formula  space group  case  theory  remark  result
NiCoSi2(011) surface  P21/m  -  ML-RPBE  -  RPBE adsorption energy of OOH 2.60 eV
IrNa6O6  R-3  -  ML-r2SCAN  -  static relative permittivity 10.0
Ba3SiO  Imma  Ba and Si on each other's sites, charge: 0  ML-r2SCAN  -  defect formation energy E_form of a closely spaced antisite pair 5.54 eV
Au5Sn on GaSb(110)  -  -  ML-r2SCAN  -  interface energy 0.24 J/m2
V(110) on a lithiophosphate-structured Li3PO4(110) substrate  -  -  ML-r2SCAN+rVV10  this method failed a lab check  work of separation W_sep 0.79 J/m2
Ca8Pt2In  C2/m  -  ML-r2SCAN  -  Drude plasma frequency 2.43 eV
TaNbReIn  P4/nmm  (112) surface  ML-RPBE  -  RPBE adsorption energy of CH3 0.09 eV
glassy (TiO2)0.33(SiO2)0.26(GeO2)0.21(ZrO2)0.2  -  -  ML-r2SCAN+rVV10  a learned potential made the glass  Young's modulus 83 GPa
monolayer HfSe2/Sn(101)  -  -  ML-r2SCAN+rVV10 with HSE06 band edges  this method failed a lab check  Ec − EF at the interface 0.23 eV
BeTi4N2(001) surface  Cmcm  -  ML-r2SCAN  -  work function φ 3.68 eV
Pa-3 MgTe2(100) on P-3m1 CaCd2Sb2(0001)  -  -  ML-r2SCAN+rVV10 with HSE06 band edges  -  hole barrier from MgTe2 into CaCd2Sb2 -1.20 eV
amorphous Ti64La36 oxide  -  -  ML-r2SCAN+rVV10  a learned potential made the glass  Young's modulus 102 GPa
fcc Pd(110)/Al2AsP(100) (P-4m2) [zincblende (110)] interface  -  -  ML-r2SCAN+rVV10 with HSE06 band edges  this method failed a lab check  Ec − EF at the interface 0.88 eV
NaTaO3/CaGe0.25Sn0.75O3 heterojunction on a (001) AgTaO3 substrate  -  -  an ML model of a dielectric-dependent hybrid + spin-orbit coupling  this method failed a lab check  electron barrier from NaTaO3 into CaSn0.75Ge0.25O3 0.08 eV
Na10O3I4  I-4c2  -  ML-r2SCAN  -  estimated bandgap energy 2.73 eV
glassy Al0.48Ge0.32Ca0.2O1.135N0.284  -  -  ML-r2SCAN with HSE06's shift  a learned potential made the glass; this method failed a lab check  estimated Tauc-plot optical bandgap 4.30 eV
Co(0001) on a SiO2(110) (rutile type) substrate  -  -  ML-r2SCAN+rVV10  this method failed a lab check  work of separation W_sep 1.17 J/m2
AuAlS2  I-42d  -  ML-r2SCAN  -  direction-averaged coefficient of linear thermal expansion (CLTE) at 300 K 8.2 ppm/K
Mg3In4MoN3  P-3m1  -  ML-r2SCAN+rVV10  -  enthalpy of formation -0.52 eV per atom
glassy (ZrO2)0.71(Ta2O5)0.194(La2O3)0.097  -  -  ML-r2SCAN+rVV10  a learned potential made the glass  density (d) 6.50 g cm⁻³
Zr4InC2  Cmcm  (130) surface  ML-RPBE  -  RPBE adsorption energy of OH -2.09 eV
Ta2Sb15Se16  P4mm  -  ML-r2SCAN, from the Fermi surface  -  mean plasma energy ħω_p 2.13 eV
BiBaS2F  P4/nmm  bismuth–barium anti-site defect pair, charge: 0  ML-r2SCAN+rVV10  -  defect formation energy E_form of a closely spaced antisite pair 1.41 eV
InS(0001) surface  P63/mmc  -  ML-r2SCAN  -  ionization energy 6.35 eV